Formula; Functional; Valence offset (film less substrate) [eV]
I41/amd ZrSiO4(100) on top of C2/m MnPS3(001); ML-r2SCAN+rVV10 with HSE06 band edges; -2.22
P-3m1 BaMg2As2(0001) on top of P31c Ge3N4(10-10); ML-r2SCAN+rVV10 with HSE06 band edges; 1.45
P42/mmc PtS(112) on top of Fd-3m Si(110); ML-r2SCAN+rVV10 with HSE06 band edges; -0.34
Immm Li2PdO2(001) on top of C2/m In2Si2O7(110); ML-r2SCAN+rVV10 with HSE06 band edges; 2.20
C2/m Sb2AsS2(20-1) on Fm-3m MgO(100), fit 2; ML-r2SCAN+rVV10 with HSE06 band edges; 2.12
Pm-3m SrTiO3(110) on P-4m2 Si3Ge(112) [diamond structure (110)]; ML-r2SCAN+rVV10 with HSE06 band edges; -3.24
Fd-3m Si(111) on top of P-3m1 CaMg2Sb2(10-11); ML-r2SCAN+rVV10 with HSE06 band edges; -0.03
I-42d ZnSnAs2(101) on top of P63mc ZnO(0001)B, lattice match 2; ML-r2SCAN+rVV10 with HSE06 band edges; 1.96
Pnma Ca2SiO4(100) on top of Fm-3m LiF(100); ML-r2SCAN+rVV10 with HSE06 band edges; 3.07
R-3m KLuS2(0001) on Fddd Sc2Se3(001); ML-r2SCAN+rVV10 with HSE06 band edges; 0.47
P212121 BaGeO3(001) on top of R-3m Bi2Te3(0001); ML-r2SCAN+rVV10 with HSE06 band edges; -1.67
P21/c Bi2O3(10-1) on P63mc ZnO(10-10); ML-r2SCAN+rVV10 with HSE06 band edges; 0.72
P42/mnm MgF2(100) on top of I4/mmm Ca4Sb2O(001); ML-r2SCAN+rVV10 with HSE06 band edges; -6.78
Fm-3m BaF2(110) on Ibam SiS2(100); ML-r2SCAN+rVV10 with HSE06 band edges; -1.65
I4/mmm Ba3In2O6(001) on top of Pnma LaScO3(111); ML-r2SCAN+rVV10 with HSE06 band edges; 0.37
F-43m InAs(110) on Fm-3m CeO2(110); ML-r2SCAN+rVV10 with HSE06 band edges; 2.44
P3221 SiO2(10-10) on top of I41/a SrZnF4(001); ML-r2SCAN+rVV10 with HSE06 band edges; 0.78
Fm-3m KCl(100) on Pnnm FeSe2(001); ML-r2SCAN+rVV10 with HSE06 band edges; -3.00
P-3m1 SrMg2Bi2(0001) on top of Fm-3m HgF2(111); ML-r2SCAN+rVV10 with HSE06 band edges; 2.90
Pnma GeS(100) on top of Fm-3m GeTe(111); ML-r2SCAN+rVV10 with HSE06 band edges; -0.93
P-3m1 BaMg2Sb2(10-11) on R-3 Y6WO12(10-11); ML-r2SCAN+rVV10 with HSE06 band edges; 3.71
Fm-3m KF(100) on F-43m SiC(110); ML-r2SCAN+rVV10 with HSE06 band edges; -4.42
P212121 BaGeO3(001) on top of F-43m GaSb(110); ML-r2SCAN+rVV10 with HSE06 band edges; -3.79
P-31m SrSb2O6(10-12) on top of R-3m Bi2GeTe4(0001); ML-r2SCAN+rVV10 with HSE06 band edges; -3.12